BaAg3Mg2 (40-1) surface (space group C2/m); ML-DFT-r2SCAN; specific surface energy: 0.66 J/m^2
LiSr4 (space group I4/mmm); ML-DFT-r2SCAN; bulk resistivity at room temperature: 21.9 μΩ·cm